Wherever a method is named below, the value is a machine-learned estimate of what it would give, not a calculation or measurement. Some random noise has been added.

Here the segregation energy per atom (most stable interface position minus a position inside the semiconductor) for a single N interstitial at the buried interface of amorphous HfO₂-covered Ge(100) (remark: an idealized interface; a learned potential made the glass) is given by surrogate r2SCAN as -0.39 eV.
System: Be on a host lattice site at the interface that Ge(100) forms with La (remark: an idealized interface); functional: surrogate r2SCAN; bulk-to-interface segregation energy: about -1.6 eV.
Within the surrogate r2SCAN approximation, the segregation energy per atom (most stable interface position minus a position inside the semiconductor) for the Sb_Si substitutional defect in the interfacial region of NiGe/SiGe(100) (remark: an idealized interface) takes the value -1.0 eV.
Using surrogate r2SCAN, we find that the best-site segregation energy (interface minus semiconductor interior) for an interstitial O atom at the Sc₅Si₃ (Mn5Si3 type)/Si(111) interface (remark: an idealized interface) is -0.77 eV.
With the surrogate r2SCAN functional, the bulk-to-interface transfer energy (dopant energy at the best interface site minus that in the semiconductor) for one Sc atom in an interstitial position in the interfacial region of Ta₂B (relaxed from COD 1511330)/Si(111) (remark: an idealized interface) works out to about -2.61 eV.
The short answer is that the surrogate r2SCAN best-site segregation energy for a single Cl interstitial at the interface between Hf₃Ge₂ and Si(100) (remark: an idealized interface) is -3.9 eV.
Surrogate r2SCAN puts the interface segregation energy (referenced to the dopant inside the semiconductor, negative if the best interface site attracts it) for an extra Mn atom between lattice sites at the ZrSi₂/SiGe(110) interface (remark: an idealized interface) at -1.8 eV.
